Compound; Symmetry; Case; Functional; Remark; Result
Sr3Tl on amorphous HfO2; -; -; ML-r2SCAN meta-GGA; "a learned potential made the glass; this method failed a lab check"; effective work function 3.22 eV
Sc₃In₃Ga₃Cu₂AgSn; Cm, No. 8; -; ML-r2SCAN meta-GGA; -; shear modulus 45.3 GPa
CaNb₂O₄; Pbcm, No. 57; (012)-oriented surface; ML-r2SCAN+rVV10; -; ionization potential 3.42 eV
Pt₈Ga; I4/mmm, No. 139; (211)-oriented surface; ML-r2SCAN meta-GGA; -; surface energy 1.84 J/m²
PdTaSnSr; F4̄3m, No. 216; interstitial Sr diffusion, path: the easiest; ML-r2SCAN on a learned potential's paths; -; migration barrier 0.45 eV
Pd₁₅GaSn₄; P4/mmm, No. 123; (115)-oriented surface; ML-r2SCAN meta-GGA; -; adsorption energy of CO by r2SCAN -1.87 eV
Hf; P63/mmc; dilute Sn solute; ML-r2SCAN meta-GGA; -; heat of solution from its element -0.83 eV
Rb₂CaP₂S₇; P2₁/c, No. 14; interchange of one Ca atom and one Rb atom, charge: 0; ML-r2SCAN meta-GGA; -; energy to exchange two nearby atoms 1.17 eV
ScCu₂Si₄; Immm, No. 71; -; ML-DFT (PBEsol); -; shear modulus 60 GPa
ordered SnS₀.₇₅Se₀.₂₅; Cmmm, No. 65; -; ML-r2SCAN+rVV10; -; bulk modulus 59 GPa
crystalline Re₃Cr on an a-ZrO₂ substrate; -; -; ML-r2SCAN meta-GGA; a learned potential made the glass; unrelaxed work of separation 2.68 J/m²
non-crystalline Hf-Zr-Al-Mg-O-N (cation ratio Hf:Zr:Al:Mg = 45:22:20:13, N/(N+O) = 0.28); -; -; ML-r2SCAN+rVV10; a learned potential made the glass; formation energy -2.94 eV/atom
Cs2CuBr7; Iba2; -; ML-r2SCAN+rVV10; -; estimated band gap 0.58 eV
Be₃CoN₃; P6₃/m, No. 176; -; ML-r2SCAN meta-GGA; -; bulk modulus 196 GPa
Li₃Ga₂; P4/mbm, No. 127; -; ML-r2SCAN meta-GGA; -; resistivity at 300 K 15.9 μΩ cm
YH₂ contact to AlGaN₂(101̄0); -; -; ML-r2SCAN with HSE06 band edges; this method failed a lab check; electron barrier 1.56 eV